Surrogate-model predictions

Calculations on BaO-terminated barium stannate (001) covered by platinum (111) with surrogate r²SCAN+rVV10 (remark: this method failed a lab check: a work of adhesion's change between two substrates) yield an interface separation energy of 0.9 J/m2.

With surrogate r²SCAN+rVV10, we obtain for P4/mbm Ta3B2(100) on Pm-3m Sc3InN(110) a work of separation per unit area of 3.3 J/m2.

Calculations on gallium (111)/IrGe (001) with surrogate r²SCAN+rVV10 yield a work of separation per unit area of 2.2 J/m2.

Calculations on niobium (110)/diiridium phosphide (110) with surrogate r²SCAN+rVV10 yield a work of separation per unit area of 5 J/m2.

Calculations on P6/mmm TaB2(10-11) on Pnma FeB(110) with surrogate r²SCAN+rVV10 yield a work of separation per unit area of 3.5 J/m2.

Calculations on arsenic (0001)/lead chloride (001) with surrogate r²SCAN+rVV10 (remark: this method failed a lab check: work of separation) yield a work of separation per unit area of 0.3 J/m2.

With surrogate r²SCAN+rVV10, we obtain for LaRu2 (111)/hafnium ditelluride (0001) a work of separation per unit area of 1.4 J/m2.

With surrogate r²SCAN+rVV10, we obtain for hafnium ditelluride (0001)/titanium (10-11) a work of separation per unit area of 1.7 J/m2.

Calculations on Cmcm ScGe(010) on P63/mmc Pt2Si3(0001) with surrogate r²SCAN+rVV10 yield a work of separation per unit area of 2.5 J/m2.

Calculations on HfSiS (001)/cubic germanium telluride (100) with surrogate r²SCAN+rVV10 (remark: this method failed a lab check: work of separation) yield a work of separation per unit area of 0.3 J/m2.

With surrogate r²SCAN+rVV10, we obtain for strontium zinc oxide (101)/HgCdTe2 (001) [zincblende (100)] a work of separation per unit area of 0.6 J/m2.

With surrogate r²SCAN+rVV10, we obtain for P63/mmc TiSe(10-10) on P63/mmc Be(0001) a work of separation per unit area of 1.1 J/m2.

With surrogate r²SCAN+rVV10, we obtain for Fm-3m YB12(110) on I4/mcm CoSn2(101) a work of separation per unit area of 2.3 J/m2.

With surrogate r²SCAN+rVV10, we obtain for Au(111) on ZrC(001) (rock salt structure) (remark: this method has passed no lab check, and failed one on pairs that react) an interface separation energy of 2 J/m2.

With surrogate r²SCAN+rVV10, we obtain for ZrW2 (111)/tetragonal yttrium disilicide (001) a work of separation per unit area of 4.3 J/m2.

Calculations on I4/mcm Cr5B3(001) on Pm-3m TbZn(100) with surrogate r²SCAN+rVV10 yield a work of separation per unit area of 4.3 J/m2.

Calculations on Im-3m Li(110) on Fm-3m Ca(110) with surrogate r²SCAN+rVV10 yield a work of separation per unit area of 1 J/m2.

Calculations on samarium (0001)/ScRh3 (111) with surrogate r²SCAN+rVV10 yield a work of separation per unit area of 3.6 J/m2.

With surrogate r²SCAN+rVV10, we obtain for P42/mnm IrO2(110) on P63/mmc AuSn(10-11) a work of separation per unit area of 2.3 J/m2.

With surrogate r²SCAN+rVV10, we obtain for cubic lanthanum (100)/sodium fluoride (100) (remark: this method failed a lab check: work of separation) a work of separation per unit area of 0.5 J/m2.

Calculations on molybdenum (100)/scandium monoselenide (100) with surrogate r²SCAN+rVV10 yield a work of separation per unit area of 2.2 J/m2.

Calculations on Pm-3n Nb3Ge(110) on P6/mmm TaB2(10-11) with surrogate r²SCAN+rVV10 yield a work of separation per unit area of 4.3 J/m2.

Calculations on barium iodide (001)/cuprous oxide (111) with surrogate r²SCAN+rVV10 yield a work of separation per unit area of 0.9 J/m2.

With surrogate r²SCAN+rVV10, we obtain for Cmcm CaAg(001) on Fm-3m Pt(111) a work of separation per unit area of 3.3 J/m2.

Calculations on NbGa3 (112)/ruthenium dioxide (100) with surrogate r²SCAN+rVV10 yield a work of separation per unit area of 2.4 J/m2.

Calculations on Pm-3m LiTl(110) on I4/mcm Fe2B(101) with surrogate r²SCAN+rVV10 yield a work of separation per unit area of 2.1 J/m2.

Calculations on Sr4As2O (001)/bismuth selenide (0001) with surrogate r²SCAN+rVV10 yield a work of separation per unit area of 0.6 J/m2.

Calculations on magnesium (10-10)/vanadium (100) with surrogate r²SCAN+rVV10 yield a work of separation per unit area of 2.3 J/m2.

Calculations on iridium monosilicide (011)/lanthanum monoselenide (100) with surrogate r²SCAN+rVV10 yield a work of separation per unit area of 2.1 J/m2.

Calculations on Ba2HfS4 (001)/CsS (101) with surrogate r²SCAN+rVV10 yield a work of separation per unit area of 0.4 J/m2.

With surrogate r²SCAN+rVV10, we obtain for I4/mcm CuAl2(101) on Pmmn Ag3Sn(100) a work of separation per unit area of 1.9 J/m2.

With surrogate r²SCAN+rVV10, we obtain for diniobium carbide (01−11) covered by indium (101) (remark: this method has passed no lab check, and failed one on pairs that react) an interface separation energy of 2.4 J/m2.